Machine-learning estimates, not calculations

ML-r2SCAN gives Ni atom at an interstitial site [+1] in θ-Al2O3 a migration energy of 0.17 eV.
surrogate r2SCAN gives Re atom at an interstitial site, q = +1 in GaP (zinc-blende) an energy barrier for diffusion (excluding formation) of 1.24 eV.